Surrogate-model predictions

According to surrogate r2SCAN+rVV10, the HgF2(110)/ZnWO4(010) interface has a work of separation of 0.7 J/m².
At the surrogate r2SCAN+rVV10 level, the Cu2CdGeTe4(001)/AgGaSe2(101) interface shows a work of separation of 0.44 J/m².
According to surrogate r2SCAN+rVV10, the Zr(10-11)/Zn2SnO4(001) [spinel (100)] interface (remark: this method failed a lab check: work of separation) has a work of separation of 4.13 J/m².
According to surrogate r2SCAN+rVV10, the ZrTe(11-20)/Rh(111) interface has a work of separation of 2.99 J/m².
According to surrogate r2SCAN+rVV10, the Sm(0001)/CaAgP(10-10) interface (remark: this method failed a lab check: work of separation) has a work of separation of 2.25 J/m².
At the surrogate r2SCAN+rVV10 level, Fm-3m CoSi2(110) on Pm-3n Cr3Si(110) shows a work of separation of 5.21 J/m².
According to surrogate r2SCAN+rVV10, the TbZn(100)/CuAl2(110) interface has a work of separation of 2.78 J/m².
According to surrogate r2SCAN+rVV10, C2/c SrAl4O7(001) on I-42d CuInTe2(110) has a work of separation of 0.55 J/m².
According to surrogate r2SCAN+rVV10, the Mo2N(101)/Co2Si(001) interface has a work of separation of 4.64 J/m².
According to surrogate r2SCAN+rVV10, the PtCoO2(11-20)/YPO4(110) interface (remark: this method failed a lab check: work of separation) has a work of separation of 1.02 J/m².
According to surrogate r2SCAN+rVV10, Pm-3m ThTe(110) on Fm-3m Co(100) has a work of separation of 2.96 J/m².
According to surrogate r2SCAN+rVV10, P4/mmm MnIr(112) on Pm-3m Ba3SnO(110) has a work of separation of 1.63 J/m².
According to surrogate r2SCAN+rVV10, P63/mmc Be(0001) on I4/mcm Ta2B(101) has a work of separation of 4.55 J/m².
According to surrogate r2SCAN+rVV10, Pt3Sn(111) bonded to N-ended MoN(11−20) (remark: this method has passed no lab check, and failed one on pairs that react) has a work of separation of 1.36 J/m².
At the surrogate r2SCAN+rVV10 level, Sc(0001) bonded to MgSiN2(100) (remark: this method failed its lab check) shows a work of separation of 2.81 J/m².
At the surrogate r2SCAN+rVV10 level, P-4m2 Ga2AsP(100) [zincblende (110)] on R-3c InF3(01-12) shows a work of separation of 0.99 J/m².
At the surrogate r2SCAN+rVV10 level, the Ti2AlN(0001)/MgB4(100) interface (remark: this method failed a lab check: work of separation) shows a work of separation of 3.62 J/m².
At the surrogate r2SCAN+rVV10 level, the SrIn2O4(100)/YCuS2(100) interface shows a work of separation of 1.24 J/m².
At the surrogate r2SCAN+rVV10 level, P63/mcm Hf5Si3(0001) on Pnnm RuP2(010) (remark: this method failed a lab check: work of separation) shows a work of separation of 3.39 J/m².
At the surrogate r2SCAN+rVV10 level, the ZrB2(0001)/LaCd(100) interface shows a work of separation of 3.87 J/m².
According to surrogate r2SCAN+rVV10, Pb(111) on Y2Si2O7(111) (thortveitite structure) (remark: this method failed a lab check: a work of adhesion's change between two substrates) has a work of separation of 0.46 J/m².
At the surrogate r2SCAN+rVV10 level, P63/mmc Be(0001) on P3121 GaPO4(0001) (remark: this method failed a lab check: work of separation) shows a work of separation of 1.81 J/m².
According to surrogate r2SCAN+rVV10, P63/mmc PtSn(10-10) on Fm-3m Li2Te(111) (remark: this method failed a lab check: work of separation) has a work of separation of 0.78 J/m².
At the surrogate r2SCAN+rVV10 level, the HfSi2(010)/HfSiS(001) interface shows a work of separation of 2.3 J/m².
According to surrogate r2SCAN+rVV10, Cmcm Ta3N5(001) on P2/c ScTaO4(110) has a work of separation of 2.17 J/m².
According to surrogate r2SCAN+rVV10, the CoAl(110)/NbSe2(0001) interface has a work of separation of 1.48 J/m².
According to surrogate r2SCAN+rVV10, the TiSi2(111) (Fddd)/K3P(0001) interface (remark: this method failed a lab check: work of separation) has a work of separation of 0.8 J/m².
At the surrogate r2SCAN+rVV10 level, the Au(111)/K(110) interface shows a work of separation of 1.33 J/m².
According to surrogate r2SCAN+rVV10, P3221 SiO2(01-11) on I-42d AgInSe2(110) has a work of separation of 0.87 J/m².
At the surrogate r2SCAN+rVV10 level, the rhombohedral LaAlO3(10-14)/RbSmO2(10-14) interface shows a work of separation of 0.98 J/m².
According to surrogate r2SCAN+rVV10, the Cs2ZrCl6(111)/cubic HfO2(111) interface has a work of separation of 0.37 J/m².
At the surrogate r2SCAN+rVV10 level, the YbIn(100)/CaO(100) interface (remark: this method failed a lab check: work of separation) shows a work of separation of 0.8 J/m².